Values estimated by a neural network for materials that may not exist

Calculations on KCr(TiO3)2 (space group R-3) with ML-r2SCAN+U yield a formation energy of -2.92 eV/atom.
With ML-r²SCAN, we obtain for Lu₆Mo₂Fe₉Al (space group P-3m1) a plasma frequency of 1.72 eV.
With ML-r2SCAN+rVV10, we obtain for Sr(111) on Y-ended YB2(11−21) (aluminium diboride structure) (remark: this method failed a lab check) a work of separation of 1.25 J/m².
Calculations on ZnBr₂(0001) [R-3m] covered by TmMg(111) [Pm-3m] with ML-r2SCAN+rVV10 (remark: this method failed a lab check) yield a work of separation of 0.99 J/m².
With ML-r2SCAN with HSE06's shift, we obtain for a-Ge₁₀Sb₂₀Te₁₇Se₅₃ (at.%) (remark: a learned potential made the glass; this method failed a lab check) a predicted Tauc gap of 1.20 eV.
Calculations on amorphous Sb46Ge29Te25 with ML-r2SCAN+rVV10 (remark: a learned potential made the glass) yield a Young's modulus of 33.5 GPa.
With ML-r²SCAN, we obtain for Zn₃BN₃ (space group P-42m) a bulk modulus of 155 GPa.
With an ML model of a dielectric-dependent hybrid+SOC, we obtain for SrZr0.5Ti0.5O3/La0.5Y0.5LuO3 on CaHfO3(001) (remark: this method failed a lab check) a hole barrier from the first layer into the second of -0.73 eV.
Calculations on a film of Ti₂Ga₃ on InAs(100) with ML-r²SCAN yield an interface energy of 0.63 J/m².
Calculations on ZnO(10-10) [P6₃mc] covered by MgGeAs₂(110) [I-42d] with ML-r2SCAN+rVV10 (remark: this method failed a lab check) yield a work of separation of 1.25 J/m².
Calculations on Sr₃Er₂Si₃ (space group I4/mcm) with ML-r²SCAN yield a formation energy of -0.55 eV/atom.
With ML-HSE06 with spin-orbit coupling where it matters, averaged at 300 K, over all directions, we obtain for AgInAl4Te8 (space group C2) (carriers: holes) a mean hole mass in HSE06 of 0.65 mₑ.
With ML-r²SCAN, we obtain for the (10-14) surface of KNb2CS2 (space group R-3m) a surface energy of 0.48 J/m2.
Calculations on a-Si₀.₈₉Zr₀.₁₁O₁.₀₂N₀.₆₅ with ML-r2SCAN+rVV10 (remark: a learned potential made the glass) yield a formation energy of -2.19 eV/atom.
With an ML model of the study of adsorption in HSE06 (starting from r2SCAN's structures), we obtain for the (001) surface of CrFeB4 (space group Pmmn) an adsorption energy of C by HSE06 of 1.70 eV.
Calculations on K interstitial migration in KBi₃O₄I₂ (space group Amm2) (ion charge: 1, path: the easiest) with ML-r2SCAN on a learned potential's paths yield a migration barrier of 0.29 eV.
With ML-HSE06+SOC, we obtain for the junction between In₀.₈₁₂₅Ga₀.₁₈₇₅P₀.₆₂₅Sb₀.₃₇₅ and In₀.₅Al₀.₅As₀.₉₃₇₅Sb₀.₀₆₂₅, strained to GaAs₀.₁₂₅Sb₀.₈₇₅ (001) (remark: this method failed a lab check) an electron barrier from the first layer into the second of 0.13 eV.
Calculations on a-Al₀.₃₈Hf₀.₃₃Si₀.₂₉O₁.₂₇N₀.₃₆ with ML-r2SCAN+rVV10 (remark: a learned potential made the glass) yield a Young's modulus of 143 GPa.
With ML-r²SCAN, we obtain for amorphous Sc52Y48 oxide (remark: a learned potential made the glass) a static dielectric constant of 19.5.
Calculations on Ca₃Se₄ (space group C2/m) with ML-evGW0 yield a predicted band gap of 3.07 eV.
Calculations on a-La₂O₃–Al₂O₃–ZrO₂ (52.5 mol% La₂O₃, 16.9 mol% Al₂O₃, 30.5 mol% ZrO₂) with ML-r2SCAN with HSE06's shift (remark: a learned potential made the glass; this method failed a lab check) yield a predicted Tauc gap of 5.28 eV.
Calculations on Cd and S on each other's sites in Cd4Te2SeS (space group I-4) (charge: 0) with ML-r²SCAN yield an energy to exchange two nearby atoms of 4.11 eV.
Calculations on Zn₂Be₈PoSe₉ (space group P1) with ML-r2SCAN+rVV10 yield a bulk modulus of 75 GPa.
With ML-r²SCAN, we obtain for Pt and Cr on each other's sites in CrNiSn6Pt9 (space group P1) (charge: 0) an energy to exchange two nearby atoms of 0.63 eV.